These calculated values have been blurred a little, so none is exact.

Entry for the chlorine–fluorine complex (Cl$_{\mathrm{O}}$–F$_{\mathrm{i}}$) in monoclinic zirconia (P2$_{1}$/c): approximate HSE (0/2+) CTL below the CBM = 4.04 eV.
In approximate r²SCAN, the conduction-band edge of In$_{0.5}$Al$_{0.5}$P above that of In$_{0.5}$Ga$_{0.5}$P associated with the In$_{0.5}$Al$_{0.5}$P/In$_{0.5}$Ga$_{0.5}$P(001) interface is about 0.29 eV.
Here the segregation energy per defect for the Cu Σ11(113) grain boundary with O substituted at the tight site in a 2-fold supercell is given by approximate r2SCAN (VASP, on a learned potential's structure, cutoff ev: 450, mesh ang: 32) as -0.05 eV.
For the segregation energy relative to the bulk of B substituting for Si in plane 4 (site 1, 4 Si neighbors) at the a-Ti$_{0.50}$Si$_{0.50}$/Si interface, sample 1, approximate r2SCAN (VASP, relaxed) yields about -0.62 eV.
With approximate HSE06 + spin-orbit coupling, the conduction-band edge of Al$_{0.5625}$Ga$_{0.4375}$As$_{0.625}$Sb$_{0.375}$ above that of In$_{0.5}$Ga$_{0.5}$As for the interface of In$_{x}$Ga$_{1-x}$As (x = 0.5) with Al$_{0.5625}$Ga$_{0.4375}$As$_{0.625}$Sb$_{0.375}$ grown on In$_{0.5}$Ga$_{0.5}$As(001) is 0.90 eV.
Going by approximate HSE, the E(solute at interface) − E(solute in bulk InP) for the B-for-Ga or B-for-In substitution at the heterointerface of In$_{0.5}$Ga$_{0.5}$As on (001)-oriented InP (incorporated dose: 1.43x10^14 at/cm2) should be -0.09 eV.
What does approximate HSE give for the binding energy of the complex for Al$_{\mathrm{Si}}^{•}$ + Al$_{\mathrm{Si}}^{•}$ → (Al$_{\mathrm{Si}}$-Al$_{\mathrm{Si}}$)$^{••}$ (isolated defects minus complex) of the aluminum–aluminum complex (Al$_{\mathrm{Si}}$–Al$_{\mathrm{Si}}$) in zircon-type hafnium silicate (remark: the host may rearrange around Al_Si–Al_Si(+2))? about 1.3 eV.
System: Se in place of Si at the interface of GaP on Si(001) (1.69×10¹⁴ per cm²); functional: approximate HSE; E$_{seg}$ (from bulk Si): -0.22 eV.
What does approximate HSE give for the ΔE$_{m}$ for 3D migration of Cr$_{\mathrm{i}}$ migration in strontium titanate (SrTiO$_{3}$) (I4/mcm, tetragonal, +2 charge state, unpaired electrons: 4) (remark: The search reached its limit of time before it had tried every likely hop, so a lower path is likelier than usual; The lowest form's or the saddle's largest moves, in the smaller cell and then in HSE06, add up to over 0.8 Å, so HSE06's value is less sure)? about 1.74 eV.
Checked the approximate r²SCAN ΔE$_{m}$ for 3D migration for Si migration by the vacancy mechanism in ZrN (Fm-3m, rock-salt, on Zr's site, paired with a vacancy of Zr) (remark: The lowest form has the vacancy as far from the guest as the definition allows, so they may repel, and be kept together only by the definition) and got 2.97 eV.
Approximate r²SCAN puts the Gibbs energy of GB segregation for the Pd host with Ga solute at T = 650 K at -0.45 eV.
